Surrogate-model predictions

Within ML-predicted HSE06 hybrid DFT, Sr on Al's site next to a vacancy of Al in alpha-Al2O3 [R-3c] is found to have a pair binding energy (energy cost of separating the pair) for Sr_{Al}′ + v_{Al}′ → (Sr_{Al}–v_{Al})′′ of 1.49 eV.